Estimated by a model fitted to DFT

estimated HSE06 hybrid DFT predicts that P on O's site next to interstitial Li in α-quartz SiO2 (space group P3221) (remark: shallow levels aren't counted) has a (0/2−) charge transition level below the CBM of 0.34 eV. ML-predicted HSE06 hybrid DFT gives the Fe–Be complex (Fe_Ti–Beᵢ) in tetragonal SrTiO₃ (remark: shallow levels aren't counted) a (3+/2+) charge transition level below the CBM of 2.76 eV. ML-estimated HSE06 hybrid DFT gives Si on Sn's site next to Si on Sn's site in rutile SnO2 (space group P42/mnm) (remark: shallow levels aren't counted) a (2+/+) charge transition level below the CBM of 2.54 eV. estimated HSE06 hybrid DFT gives a vacancy of Hf next to interstitial Mn in monoclinic HfO2 (space group P21/c) (remark: shallow levels aren't counted) a (−/2−) charge transition level below the CBM of 2.73 eV. ML-estimated HSE06 hybrid DFT gives the C–W complex (CO–WHf) in tetragonal HfSiO₄ (space group I4₁/amd) (remark: shallow levels aren't counted) a (6+/4+) charge transition level below the CBM of 5.69 eV. ML-predicted HSE06 hybrid DFT gives the Au–H complex (Au_C–Hᵢ) in cubic diamond (C) (remark: shallow levels aren't counted) a (0/−) charge transition level below the CBM of 2.86 eV. estimated HSE06 hybrid DFT gives As on Si's site next to Au on Si's site in 3C-SiC (space group F-43m) (remark: shallow levels aren't counted) a (0/−) charge transition level below the CBM of 1 eV. surrogate HSE06 hybrid DFT gives Re incorporated on the Mo sublattice adjacent to vanadium at an interstitial site in molybdenite (MoS₂) (space group P6₃/mmc) (remark: shallow levels aren't counted) a (+/0) charge transition level below the CBM of 0.47 eV. surrogate HSE06 hybrid DFT gives Cl on O's site next to N on O's site in α-quartz GeO2 (space group P3121) (remark: shallow levels aren't counted) a (+/0) charge transition level below the CBM of 3.14 eV. ML-predicted HSE06 hybrid DFT gives the Re–Zn complex (ReIn–ZnGa) in monoclinic InGaZnO₄ (space group P2/m) (ordered alloy phase) (remark: shallow levels aren't counted) a (+/0) charge transition level below the CBM of 0.53 eV. ML-HSE06 hybrid DFT predicts that the Mg–Sn complex (MgZr–SnZr) in baddeleyite (ZrO₂) (remark: shallow levels aren't counted) has a (2−/4−) charge transition level below the CBM of 0.76 eV. ML-HSE06 hybrid DFT predicts that the Zr–H complex (Zr_Ga–Hᵢ) in zinc-blende GaP (remark: shallow levels aren't counted) has a (2+/0) charge transition level below the CBM of 1.58 eV.